film of NbAu2 on AlGaN2(000-1); ML-r2SCAN with HSE06 band edges (remark: this method failed a lab check); n-type Schottky barrier height: 2.23 eV
amorphous germanium tin oxide (Ge0.91Sn0.09O2); ML-DFT-r2SCAN (remark: a learned potential made the glass); DC dielectric constant: 6.20
Fm-3m RbCl(100) on P41212 SiO2(001); ML-r2SCAN+rVV10 with HSE06 band edges; valence band offset ΔEv (positive if lower in SiO2): 1.72 eV
VP4 on AlAs(001); ML-DFT-r2SCAN; areal energy density of the interface: 1.14 J/m^2